Surrogate-model predictions

bcc Nb(111) grown on rhombohedral BaNiF$_{6}$(11-20) by surrogate r2SCAN+rVV10 (remark: this method failed a lab check: work of separation) => interfacial work of separation 4.6 J/m^2
Cmcm CaAg(010) on I41/amd YPO4(110) by surrogate r2SCAN+rVV10 (remark: this method failed a lab check: work of separation) => interfacial work of separation 0.9 J/m^2